# Predictions of a model fitted to DFT for real and hypothetical materials (not calculations)

ML-r²SCAN run on cubic Ag6MgF8 (Fm-3m, no. 225) finished: G = 12.4 GPa
ML-r²SCAN run on hexagonal SrAg10SnBiSb2 (P-6m2, no. 187) finished: G = 19.3 GPa